Estimates, from a fitted model

For each compound: ML-estimated band gap E_g [eV]; ML-estimated Debye temperature [kelvin]; ML-estimated point of fusion [kelvins]; ML-estimated enthalpy of formation from the elements [eV/atom]; ML-estimated Young modulus [GPa]
Li2CaMnSn4O11 | 3.01, 520, 1680, -2.2, 182
Ce2I3N | 2.67, 150, 1358, -1.9, 38.1
Tl2TeO0.69S2.31 | 1.61, 140, 672, -0.33, 27.0
RbSc0.95Y0.05SiO4 | 5.95, 500, 1759, -3.3, 132
K2AgIn0.2Sb0.8H6 | 2.34, 220, 592, -0.11, 24.6
tetragonal Ba4Ga2S2Se5 (P4/mbm, #127) | 2.52, 210, 1436, -1.8, 53
BAu3Se4 | 0.94, 150, 845, -0.02, 39.4
Mn0.1TeF0.9 | 1.63, 180, 667, -1.3, 31.7
tetragonal HgI0.8Br0.2 (I4/mmm, #139) | 2.28, 97, 526, -0.34, 18.4
IrAsO | 2.05, 400, 1815, -1.0, 294
Al0.21In0.79Sb | 0.57, 220, 880, -0.18, 59
Y2Se3 (P21/m) | 2.17, 250, 1878, -2.1, 66
KPrSi0.99Sn0.01S4 | 3.46, 240, 1337, -1.7, 38.4
Ba3SrIrO6 | 0.80, 290, 1824, -2.5, 112
hexagonal SrAlBO3F2 (P-62c, #190) | 7.78, 480, 1428, -3.5, 115
BaBrClO3 | 4.44, 190, 689, -1.4, 28.6
triclinic LiAg3WO5 (P-1, #2) | 2.46, 220, 1041, -1.3, 52
Y2CoIrO6 | 0.62, 380, 1735, -2.5, 153
Fe0.8B1.2O3 | 2.61, 720, 1404, -2.3, 238
Al0.02In0.98P | 1.43, 300, 1272, -0.36, 85
SrYCuSe3 | 2.10, 240, 1502, -1.8, 68
Au5P1.88V0.12O12 | 2.07, 230, 909, -0.9, 65
orthorhombic Fe0.05Si0.95 (Cmce, #64) | 0.73, 590, 1250, -0.01, 164
Te0.21Se0.79 | 1.43, 160, 567, -0.01, 32.5